{"compound": "LiCuAl2", "space_group": "F-43m", "system": "neutral Cu vacancy, Cu-rich", "method": "ML-r2SCAN meta-GGA", "net moment change [μB]": -0.01}
{"compound": "YMnCoGe2", "space_group": "I-4m2", "method": "ML-r2SCAN meta-GGA", "33 component of the elastic stiffness tensor in Voigt notation [GPa]": 185}
{"compound": "HfFe11In", "space_group": "P4/nmm", "method": "ML-r2SCAN meta-GGA", "magnetization [T]": 1.898}
{"compound": "LiNdTi2O6", "space_group": "Pmc2_1", "method": "ML-r2SCAN meta-GGA", "highest longitudinal piezoelectric coefficient g [mV m/N]": 74}